| formula | space group | method | elastic stiffness constant C<sub>11</sub> [GPa] |
|---|---|---|---|
| YRhCo<sub>4</sub> | Cmmm | ML-r2SCAN meta-GGA | 232 |
| Mg<sub>2</sub>RhSn | P4/mmm | ML-r2SCAN meta-GGA | 129 |
| AgAlGeTe<sub>4</sub> | I-4 | ML-r2SCAN+rVV10 | 52 |
| CuInSiSe4 | I-4 | ML-r2SCAN meta-GGA | 56 |
| Zr<sub>2</sub>SnIn<sub>5</sub> | Cm | ML-r2SCAN meta-GGA | 138 |
| VFe<sub>2</sub>B<sub>4</sub>WC<sub>4</sub> | P2<sub>1</sub>/c | ML-r2SCAN meta-GGA | 517 |
| Ti<sub>2</sub>Mo<sub>3</sub>Si<sub>3</sub> | Ibam | ML-r2SCAN meta-GGA | 372 |
| Ti<sub>3</sub>GeZn<sub>2</sub>N<sub>2</sub> | P3m1 | ML-r2SCAN meta-GGA | 287 |
| Ca<sub>2</sub>Cu<sub>3</sub> | Immm | ML-r2SCAN meta-GGA | 96 |
| Y<sub>2</sub>ZnGa | P4/mmm | ML-r2SCAN meta-GGA | 108 |
| BaAg<sub>2</sub>PtAl | Pmmn | ML-r2SCAN meta-GGA | 93 |
| In<sub>4</sub>ZrY | P4/mmm | ML-r2SCAN meta-GGA | 115 |
| Ba6RhSb2 | P-62m | ML-r2SCAN+rVV10 | 43 |
| MgMn(SeO<sub>4</sub>)<sub>2</sub> | P-3m1 | ML-r2SCAN+U | 143 |
| Ca2PtZn7 | P-4m2 | ML-r2SCAN meta-GGA | 86 |
| CaSc<sub>3</sub>S<sub>4</sub> | Cmmm | ML-r2SCAN meta-GGA | 185 |
| W<sub>3</sub>Mo<sub>4</sub>Mn | Im-3m | ML-r2SCAN meta-GGA | 471 |
| Ba<sub>6</sub>Pb<sub>2</sub>N | P2<sub>1</sub>/c | ML-r2SCAN meta-GGA | 38 |
| PdGe | Pnma | ML-r2SCAN meta-GGA | 192 |
| Y5V3O13 | P63/m | ML-r2SCAN meta-GGA | 229 |
| Ta<sub>3</sub>Al<sub>3</sub>Fe<sub>4</sub>Si<sub>3</sub> | P-62m | ML-r2SCAN meta-GGA | 305 |
| HfVCu<sub>6</sub> | P4/mmm | ML-r2SCAN meta-GGA | 214 |
| TaVRe<sub>2</sub> | Fm-3m | ML-r2SCAN meta-GGA | 548 |
| Hf<sub>2</sub>Nb<sub>2</sub>GaBP | P4<sub>2</sub>mc | ML-r2SCAN meta-GGA | 302 |